Mg2Cu3Si2 [C2/m]
functional: ML-DFT (r2SCAN)
√⟨v_F²⟩: 8.3 ×10⁵ m/s